Estimates for ideal, clean interfaces

At the estimated r²SCAN+rVV10 level, Fm-3m ThO2(111) with a P6_3/mmc Al5C3N(0001) overlayer shows a work of separation of 0.77 J/m². According to estimated r²SCAN+rVV10, Fd-3m Gd2Ti2O7(100) with a Fd-3m C(100) overlayer has a work of separation of 1.49 J/m². According to estimated r²SCAN+rVV10, Pnma Ca2Si(100) with a R-3 ZnGeO3(0001) overlayer has a work of separation of 2.41 J/m². According to estimated r²SCAN+rVV10, P63/mmc Zn(0001) on P63/mmc WS2(0001) (remark: this method failed a lab check: work of separation) has a work of separation of 0.38 J/m². At the estimated r²SCAN+rVV10 level, Pm-3n Nb3Au(110) on I41md NbAs(001) shows a work of separation of 4.53 J/m². According to estimated r²SCAN+rVV10, P6_3/mmc TiSe(10-10) with an I4/mcm Mo5Si3(100) overlayer has a work of separation of 2.38 J/m². At the estimated r²SCAN+rVV10 level, Pm-3m TiIr3(111) on Pm-3m MgAu(111) shows a work of separation of 2.83 J/m². At the estimated r²SCAN+rVV10 level, R-3c MgCO3(10-14) with a R-3c Ni3C(01-12) overlayer (remark: this method failed a lab check: work of separation) shows a work of separation of 0.84 J/m². According to estimated r²SCAN+rVV10, Fm-3m Co2MnGa(110) with a Fm-3m NbN(100) overlayer has a work of separation of 2.78 J/m². According to estimated r²SCAN+rVV10, Sb(0001) on ScN(001) (rock salt structure) (remark: this method failed its lab check) has a work of separation of 0.53 J/m². At the estimated r²SCAN+rVV10 level, Fm-3m TbTe(100) on R-3m NiCl2(0001) (remark: this method failed a lab check: work of separation) shows a work of separation of 0.51 J/m². According to estimated r²SCAN+rVV10, Fd-3m Ge(110) with a Pm-3m ScRh3(100) overlayer (remark: this method failed a lab check: work of separation) has a work of separation of 4.21 J/m². At the estimated r²SCAN+rVV10 level, Cmcm InVO4(010) with a Pnma SrH2(001) overlayer shows a work of separation of 1.25 J/m². According to estimated r²SCAN+rVV10, Pm-3m FeRh(110) on Pnma Ni2Ge(100) has a work of separation of 3.44 J/m². At the estimated r²SCAN+rVV10 level, Pm-3m Ni3Ge(111) on P21/c MoO2(10-1) shows a work of separation of 1.28 J/m². At the estimated r²SCAN+rVV10 level, I4/mmm Ca4Sb2O(001) with an Im-3m Nb(100) overlayer (remark: this method failed a lab check: work of separation) shows a work of separation of 1.63 J/m². According to estimated r²SCAN+rVV10, P-3m1 TiSe2(0001) with a P6_3/mmc Re(10-10) overlayer has a work of separation of 1.7 J/m². According to estimated r²SCAN+rVV10, Pnma TiB(101) on I4/mmm Ba2PbO4(112) (remark: this method failed a lab check: work of separation) has a work of separation of 4.4 J/m². According to estimated r²SCAN+rVV10, Fd-3m LaNi2(110) with a P6_3/mmc Os(10-11) overlayer has a work of separation of 4.32 J/m². At the estimated r²SCAN+rVV10 level, P6_3/mmc WS2(0001) with a P-3m1 PtSe2(0001) overlayer (remark: this method failed a lab check: work of separation) shows a work of separation of 0.31 J/m². According to estimated r²SCAN+rVV10, Cmc2_1 SrBi2Ta2O9(100) with a Pm-3m VIr3(100) overlayer (remark: this method failed a lab check: work of separation) has a work of separation of 3.68 J/m². At the estimated r²SCAN+rVV10 level, R-3m KNdTe2(0001) on Fm-3m Li2Te(111) shows a work of separation of 0.45 J/m². At the estimated r²SCAN+rVV10 level, Im-3m W(110) on Pnnm In4Te3(010) (remark: this method failed a lab check: work of separation) shows a work of separation of 1.24 J/m². At the estimated r²SCAN+rVV10 level, Pm-3m Sr3BiN(110) with a F-43m ScPtSb(110) overlayer shows a work of separation of 0.85 J/m². At the estimated r²SCAN+rVV10 level, Nb(110) on YPO4(100) (zircon structure) (remark: this method failed a lab check: a work of adhesion's change between two substrates) shows a work of separation of 1.2 J/m². At the estimated r²SCAN+rVV10 level, Im-3m Nb(100) with a P6_3/mmc Zr(10-11) overlayer shows a work of separation of 3.87 J/m². According to estimated r²SCAN+rVV10, Pm-3m VRh3(100) on Pnma SrRuO3(010) has a work of separation of 4.69 J/m². At the estimated r²SCAN+rVV10 level, W(110) on Mo2N(100) (anti-anatase structure) (remark: this method has passed no lab check, and failed one on pairs that react) shows a work of separation of 4.47 J/m². According to estimated r²SCAN+rVV10, I4/mmm NbPd3(101) with an I4/mcm Zr2Si(211) overlayer has a work of separation of 3.89 J/m². According to estimated r²SCAN+rVV10, P3_221 SiO2(10-10) with a Pm-3m VRh3(100) overlayer (remark: this method failed a lab check: work of separation) has a work of separation of 3.02 J/m². According to estimated r²SCAN+rVV10, P63/mmc AuSn(0001) on Im-3m W(100) has a work of separation of 3.58 J/m². According to estimated r²SCAN+rVV10, I4/mcm Ta2Ni(110) with a C2/c Pd5B2(100) overlayer has a work of separation of 4.52 J/m².